crystal	space group	functional	remark	predicted band gap [eV]
Fe$_2$Ni$_3$Ru$_4$	P4$_2$/mmc	ML-DFT-r2SCAN	-	0.00
Mn$_2$MgP$_2$	P2$_1$/m	ML-DFT-r2SCAN	-	0.23
FeGe$_{24}$Sn$_7$	Imm2	ML-DFT-r2SCAN	-	0.00
P$_5$H$_{11}$C$_5$N$_{11}$	R32	ML-r2SCAN+rVV10	-	2.50
MgHf	P$\bar{6}$m2	ML-r2SCAN+rVV10	-	0.00
Li$_2$SO$_4$	P2$_1$/c	ML-r2SCAN+rVV10	-	6.86
NdPdCd	P$\bar{6}$2m	ML-DFT-r2SCAN	4f levels left out	0.00
Li$_3$MgAt$_2$H$_6$Rh	F$\bar{4}$3m	ML-r2SCANh	-	3.03
Ba$_4$InSn	C2/c	ML-DFT-r2SCAN	-	0.00
Th$_4$Ge$_4$O$_{11}$	Amm2	ML-r2SCAN+U	-	0.70
AgCdInGeP$_2$S$_2$	P$\bar{4}$2$_1$m	ML-TASK	-	1.57
MnGeTeO$_6$	P$\bar{3}$1c	ML-r2SCAN+U	-	2.37